However they are worded, all statements below give machine-learned estimates of the named method's results, not calculations or measurements. Some random noise has been added.

We report the ML-estimated r2SCAN+rVV10 relaxed work of adhesion for the Ni (111)-on-Al₂O₃ (11-20) (corundum type) interface carrying 8.4 Si atoms per square nanometre (remark: this method failed a lab check: a work of adhesion's change between two substrates) as 1.76 J m-2.
In ML-estimated HSE, the binding energy (separated minus paired, all defects neutral) associated with an added vanadium atom on top of the layer taken up by the Mo vacancy in monolayer MoTe₂ is 3.7 eV.
Note on the Zr-on-W substitution immediately neighbouring the Mg_W substitutional defect in monolayer WSe₂: complex binding energy (sum of the two neutral formation energies minus that of the neutral pair) with ML-estimated HSE is about 1.12 eV.
The ML-estimated r²SCAN prediction for the segregation energy per atom (most stable interface position minus a position inside the semiconductor) of the Be (hcp)/Ge (111) interface with a single Ta interstitial (remark: an idealized interface) is -1.7 eV.
Evaluating the work of adhesion (energy per area to part the interface into relaxed surfaces, leaving the impurity where the energy is lower) for the Au (001)/Hf-ended orthorhombic perovskite-type SrHfO₃ (101) interface with 1.5 atoms/nm² of O (remark: not checked against measurements) with ML-estimated r²SCAN gives about 0.9 J m-2.
Note that the ML-estimated HSE complex binding energy (neutral pair from neutral constituents, > 0 is attractive) for Zr-site Co neighboring interstitial C (Co_Zr–Cᵢ) in monoclinic ZrO₂ (P2₁/c) is about 3.6 eV.
For the relaxed work of separation (impurity left on the energetically preferred surface) of the Cu (111)/Co2Si-type Ni₂Si (210) boundary decorated with Cl at 0.55 monolayer coverage (remark: this method has passed no lab check, and failed one on pairs that react), ML-estimated r2SCAN+rVV10 yields 0.97 J m-2.
The binding energy (neutral pair from neutral constituents, energy cost of separating the pair) that ML-estimated HSE assigns to a defect pair of a vanadium-on-Si substitution and a Hf-on-Ge substitution in zinc blende Si0.5Ge0.5 (ordered alloy structure) is 2.2 eV.
Checked the ML-estimated HSE E_b (neutral defects, isolated defects minus complex) for Ba on Ge's site next to interstitial Na in diamond-cubic Ge (Fd-3m) and got about 1.72 eV.
The ML-estimated HSE prediction for the Eb (energy released on pairing) for neutral pair from neutral constituents of the Sb-Au pair (SbZn–AuZn) in zinc oxide (ZnO) is 3.3 eV.
With exchange and correlation described by ML-estimated HSE, the binding energy (positive if they attract) (between neutral defects) for aluminum in an interstitial position paired with chromium in an interstitial position in beta-Ga2O3 is -0.9 eV.
If you need the binding energy for neutral defects (positive = bound) for F on C's site next to interstitial Na in 4H-SiC (P63mc), ML-estimated HSE gives about 2.6 eV.
For a layer of Cr (110) on a substrate of N-ended TaN (11-21) (ε-TaN type) with O at a dose of 1.3e15 cm^-2 sandwiched between them (remark: this method has passed no lab check, and failed one on pairs that react), the film-substrate work of separation (including relaxation, with the impurity remaining on the surface where it is more stable) at the ML-estimated r2SCAN+rVV10 level of theory is about 1.4 J m-2.
For the Eb (neutral pair from neutral constituents, positive if bound) for a nearest-neighbor N_Si–Mn_i pair in diamond cubic Si, the ML-estimated HSE value is about 1.4 eV.
For a single F interstitial at the interface that SiGe (001) forms with amorphous ScTaO₄ (remark: an idealized interface; a learned potential made the glass), we find the ML-estimated r²SCAN segregation energy per atom (most stable interface position minus a position inside the semiconductor) to be about -1.9 eV.
